Estimates for ideal, clean interfaces

Crystal	Method	Remark	Work of separation [J/m²]
Ir(110) on top of CuScO2(11-22)	ML-predicted r²SCAN+rVV10	this method failed a lab check: work of separation	2.64
trigonal La2O3(0001) on top of PdSe(100)	ML-predicted r²SCAN+rVV10	-	0.94
Pt2Si(101) on top of Cs2Se3(110)	ML-predicted r²SCAN+rVV10	this method failed a lab check: work of separation	0.87
MoC(10-10) on top of RuP2(101)	ML-predicted r²SCAN+rVV10	this method failed a lab check: work of separation	3.54